V3B2 contact on BAs(110) / ML-r²SCAN / interface energy: 1.84 J/m2
TiPdGe contact on β-Ga2O3(001) / ML-r²SCAN / interface energy: -0.64 J/m2